Approximate values: calculated results with some random noise added.

In this work, the binding energy (positive if they attract) (between neutral defects) for a H(i)-Ge(Si) pair in beta-silicon nitride (P6_3/m, #176) at the approximate hybrid DFT (HSE06) level is 0.00 eV.
As for a Zn(Ga)-Be(Ga) pair in wurtzite gallium nitride (P6_3mc, #186), the binding energy (positive if they attract) (between neutral defects) with approximate hybrid DFT (HSE06) comes out at about 0.76 eV.
Question: For a V(O)-V(Ga) pair in beta-gallium oxide (C2/m, #12) (remark: v_Ga–v_O can rearrange into a lower defect; v_Ga can rearrange into a lower defect), what is the binding energy (positive if they attract) (between neutral defects) in approximate hybrid DFT (HSE06)? Answer: about 5.05 eV.
For the binding energy (positive if they attract) (between neutral defects) of a H(i)-Zn(Ga) pair in CuAu-type In0.5Ga0.5As (an ordered alloy), approximate hybrid DFT (HSE06) yields about 1.31 eV.
Applied to a vacancy of La next to interstitial H in rhombohedral LaAlO3 (R-3c) (remark: the host may rearrange around v_La–H_i(0)), approximate hybrid DFT (HSE06) gives the binding energy (positive if they attract) (between neutral defects) as about 6.80 eV.
The binding energy (positive if they attract) (between neutral defects) that approximate hybrid DFT (HSE06) assigns to Sn on Ga's site next to a vacancy of Zn in InGaZnO4 (P2/m, an ordered alloy) (remark: the host may rearrange around v_Zn(0)) is about 3.19 eV.
